{"formula": "MgIn2Sn intermetallic", "sg": "P4/mmm", "xc": "ML-r²SCAN", "estimated band gap Eg [eV]": 0.00}
{"formula": "Sc4MgCu3 intermetallic", "sg": "Pmmm", "xc": "ML-r²SCAN", "ΔHf [eV atom⁻¹]": -0.17}
{"formula": "amorphous Ga43La42Al15 oxide", "xc": "an ML model of a learned potential", "specific mass [g/cc]": 5.02}
{"formula": "Ta0.8Nb0.2O1.52S0.65 on 1L-MoS2", "xc": "ML-r2SCAN with hybrid band edges", "remark": "a learned potential made the glass; this method failed a lab check", "conduction band lineup (Ta0.8Nb0.2O1.52S0.65 measured from MoS2) [eV]": 0.70}